compound & space group & theory & splitting between the lowest CB and the next like-spin CB [eV] \\
\hline
Li3PuZn2Si3S9 & I4mm & ML-DFT (r2SCAN) & 0.01 \\
BaScCuCoO$_{5}$ & P4mm, tetragonal & ML-r²SCAN+U & 0.94 \\
FrMn(WO$_{4}$)$_{2}$ & P$\bar{1}$, triclinic & ML-r²SCAN+U & 1.48 \\
Na2Li2CoTeO6 & C2 & ML-DFT (r2SCAN) & 0.97 \\